Estimated by a model fitted to DFT

Compound  Functional  Work of separation [J/m²]
cubic MgPd(110) covered by bcc Ra(110)  ML-r2SCAN+rVV10  1.5
hexagonal CrSb(10-10) covered by cubic NiMnSb(111)  ML-r2SCAN+rVV10  2.2